Na2Cu3(SeO3)4 in P-1 by ML-r2SCAN+U -> ΔE_f -1.10 eV per atom
MnTa7Zr2Hg9 in P1, No. 1 by ML-DFT-r2SCAN -> shear modulus μ 33.7 GPa
CaIr3 in P-3m1, No. 164 by ML-DFT-r2SCAN -> ΔE_f -0.27 eV per atom
BaTiSe3 in P63/mmc, No. 194, (10-12)-oriented surface by ML-r2SCAN+rVV10 -> surface energy per unit area 0.48 J/m^2
Zr4TaZn5 in P4/mmm, No. 123, (105)-oriented surface by ML-DFT-r2SCAN -> surface energy per unit area 1.88 J/m^2
crystalline TaWN2 gate electrode on amorphous ZrO2 by ML-DFT-r2SCAN (remark: a learned potential made the glass; this method failed a lab check) -> gate electrode EWF 4.40 eV
Cr3VB4 in Pmm2, No. 25 by ML-DFT-r2SCAN -> unscreened plasma frequency 3.25 eV
LaBi3S6 in P21/m, No. 11 by ML-DFT-r2SCAN -> static relative permittivity 37.1
I41/amd Sn(101) on I41/amd HfSiO4(101), fit 3 by ML-r2SCAN+rVV10 with HSE06 band edges (remark: this method failed a lab check) -> n-type Schottky barrier 3.74 eV
β-Al0.25In0.25Ga1.5O3/β-AlIn0.25Ga0.75O3 on β-Al0.75Ga1.25O3(001) by an ML model of a dielectric-dependent hybrid+SOC (remark: this method failed a lab check) -> band offset VBM(first layer) − VBM(second layer) 0.16 eV
Y2RhCu in Amm2, No. 38 by ML-DFT-r2SCAN -> predicted band gap E_g 0.00 eV
LiBeN in P21/c, No. 14, point defect Co_{Li} by ML-r2SCAN with HSE06 band edges (remark: further charges may be stable) -> (+/0) charge transition level above the VBM 2.22 eV
Pt12Cu3Al in P4/mmm by ML-DFT-r2SCAN -> shear modulus μ 80 GPa
Zn2MoO4(SeO3) in P21, No. 4 by ML-DFT-r2SCAN -> electron effective mass m* 4.5 m0
BaMg2SiS4 in I222, No. 23 by ML-DFT-r2SCAN -> bulk elastic modulus 44.3 GPa
Ba2ScNbO6 in P4/mbm, No. 127 by ML-DFT-HSE06 -> ion-clamped dielectric constant 4.52
Sn in the Ru matrix (T = 500 K) by ML-DFT-r2SCAN -> GB segregation free energy -0.70 eV
orthorhombic GeSe (100)/triclinic Nb2Se9 (010) interface by ML-r2SCAN+rVV10 with HSE06 band edges -> band offset VBM(film) − VBM(substrate) 0.54 eV
LiCaMnF6 in C2/c by ML-r2SCAN+U -> hole effective mass m_h* 17.0 m0
CaAs2Se4 in Fddd, No. 70, point defect As_{Ca} by ML-DD-RSH-CAM (remark: further charges may be stable) -> (0/-) charge transition level above the VBM 0.94 eV
monoclinic Ta2Se3 (10-1)/rhombohedral ZnGeO3 (0001) stack by ML-r2SCAN+rVV10 (remark: this method failed a lab check) -> interface separation energy 0.44 J/m^2
C24H20Br2N2O4 in P-1, No. 2 by ML-r2SCAN+rVV10 -> ΔE_f -0.14 eV per atom
MgAl2SiN4 in P21, No. 4, carriers: holes by ML-HSE06 with spin-orbit coupling where it matters, averaged at 300 K, over all directions -> avg. m_h* at the HSE06 level 1.77 m0
ZnBeSe2 in P-4m2, No. 115, (112)-oriented surface by ML-RPBE -> CO adsorption energy using the revised PBE functional of Hammer, Hansen and Nørskov -0.45 eV